AlMg2AgTe4 [I-42m, tetragonal], V_Te center, in the growth limit that most favours this defect / ML-r2SCAN+rVV10 with HSE06 band edges (remark: further charges may be stable) / formation energy with the Fermi level at midgap: 2.78 eV
NbIn2O5 [P2_1/c, monoclinic], V_O center, in the growth limit that most favours this defect / ML-r2SCAN with HSE06 band edges (remark: further charges may be stable) / formation energy with the Fermi level at midgap: 0.70 eV
CsSrDySe3 [P21/c], As on Se's site / an ML model of the study of a defect (r2SCAN, against HSE06's band edges, with one trapped carrier's self-interaction removed) (remark: further charges may be stable) / defect formation energy (DFE) with EF at the center of the band gap, under defect-favoring growth conditions: 0.79 eV
Li4GeSe4 [Cmcm, orthorhombic], Se_i center, in the growth limit that most favours this defect / ML-r2SCAN with HSE06 band edges (remark: further charges may be stable) / formation energy with the Fermi level at midgap: 1.24 eV
Ba2CaBi2 [Cmc21], La on Ca's site, in the growth that favours it most / ML-r2SCAN+rVV10 with HSE06 band edges (remark: further charges may be stable) / formation energy with the Fermi level at midgap: 0.56 eV
Mg3SrSiN4 [I4_1/a, tetragonal], Al_Si center, in the growth limit that most favours this defect / ML-r2SCAN with HSE06 band edges (remark: further charges may be stable) / formation energy with the Fermi level at midgap: 0.10 eV
InHg2CuS4 [Pmn2_1, orthorhombic], N_S center, in the growth limit that most favours this defect / ML-r2SCAN with HSE06 band edges (remark: further charges may be stable) / formation energy with the Fermi level at midgap: 3.71 eV
TlCsSeO3 [P-3m1, trigonal], F_O center, in the growth limit that most favours this defect / ML-r2SCAN with HSE06 band edges (remark: further charges may be stable) / formation energy with the Fermi level at midgap: 0.99 eV
BiMg2RbTe [P-42_1m, tetragonal], Ta_Bi center, in the growth limit that most favours this defect / ML-r2SCAN+rVV10 with HSE06 band edges (remark: further charges may be stable) / formation energy with the Fermi level at midgap: 2.93 eV
Bi2Se2S [C2/m, monoclinic], S_Se center, in the growth limit that most favours this defect / ML-r2SCAN+rVV10 with HSE06 band edges (remark: further charges may be stable) / formation energy with the Fermi level at midgap: -0.02 eV
AuLaS2 [Pnnm, orthorhombic], H_i center / an ML model of the study of a defect (r2SCAN, against HSE06's band edges) (remark: further charges may be stable) / defect formation energy (DFE) with EF at the center of the band gap, under defect-favoring growth conditions: 1.27 eV
potassium antimony hexafluoride (KSbF6) [R-3m, rhombohedral], V_F center, in the growth limit that most favours this defect / ML-r2SCAN with HSE06 band edges (remark: further charges may be stable) / formation energy with the Fermi level at midgap: 0.65 eV
Ti2Ge3Se5O5 [C2/c, monoclinic], O_Se center, in the growth limit that most favours this defect / ML-r2SCAN with HSE06 band edges (remark: further charges may be stable) / formation energy with the Fermi level at midgap: 0.76 eV
MoSCl [F-43m], interstitial Cu / an ML model of the study of a defect (r2SCAN+rVV10, against HSE06's band edges) (remark: further charges may be stable) / defect formation energy (DFE) with EF at the center of the band gap, under defect-favoring growth conditions: 1.50 eV
SnK8Sb4 [Fd-3m, cubic], V_Sb center, in the growth limit that most favours this defect / ML-r2SCAN+rVV10 with HSE06 band edges (remark: further charges may be stable) / formation energy with the Fermi level at midgap: 0.94 eV
Li3Sc3ZrS8 [R-3m], Li on Zr's site, in the growth that favours it most / ML-r2SCAN with HSE06 band edges (remark: further charges may be stable) / formation energy with the Fermi level at midgap: 1.14 eV